Estimates, from a fitted model

Columns: ML-estimated band gap [electron volts]; ML-estimated bulk modulus K [gigapascals]; ML-estimated ΔH_f [eV/atom]; ML-estimated volume per atom [Å³ per atom]; ML-estimated Young's modulus [GPa]
CsCd4P3 | 1.17 34.3 -0.30 25.6 49.0
As2Rb3S8Sm | 2.25 18.3 -1.08 29.1 23.6
Zn2Te9P3 | 0.96 19.2 -0.13 30.6 23.4
Cr2CdSSe3 | 1.36 82 -0.77 21.3 73
CeSSe | 1.33 74 -2.01 23.9 92
Al0.96Ga0.04P | 2.50 88 -0.79 20.5 122
Pb3AsSe4I | 1.20 31.2 -0.37 29.2 35.9
Fe0.855Co0.095O | 1.39 164 -1.47 10.17 142
Sb0.19Bi0.81TeI | 0.54 20.9 -0.26 36.9 27.7
Mg1.58Ni0.42SiO4 | 5.24 151 -2.95 10.11 218
Zn0.89Na0.11O | 3.18 122 -1.81 12.35 100
Zn4RbSb3 | 0.39 29.7 -0.24 26.7 27.5
GaAs0.1Sb0.9 | 0.65 58 -0.23 27.9 83
Sr2MnS4 | 1.25 52 -1.68 23.2 62
Bi1.84Sb0.16Te3 | 0.17 35.7 -0.16 33.5 48.2
CaZrS2.4O0.6 | 2.45 82 -2.36 19.82 101
Pr0.9Tb0.1ClO | 4.70 86 -3.49 18.67 101
Ga1.75Sn0.25O3 | 4.71 175 -2.18 10.98 201
ZnCd3Se2Br4 | 2.67 27.1 -0.95 28.5 30.5
RbPNiO4 | 4.23 55 -2.23 14.45 78
Rb2TeS4 | 2.20 16.0 -0.73 30.5 22.8
PbGaBO3.95S0.05 | 3.56 81 -2.11 12.37 104
DyRbSe2 | 3.05 39.8 -1.97 30.2 60
GeSSe | 2.55 17.9 -0.40 26.3 29.6
BaSrSi0.6Ge0.4S4 | 3.63 38.7 -1.79 25.6 49.2
CoAg2O2 | 0.95 128 -0.68 12.34 82
CaSnSe3 | 1.40 41.1 -1.11 26.7 48.1
La5As2S3.6O5.4Cl3 [Pbcm, #57] | 3.39 64 -2.66 20.2 78
CdSrSO | 2.76 65 -1.93 20.5 76
CuInSe1.96Te0.04 | 1.00 56 -0.52 24.4 58
ScKTl2Cl6 | 4.00 18.3 -1.89 29.5 23.2
Fe4KF10 | 3.49 67 -2.63 13.08 72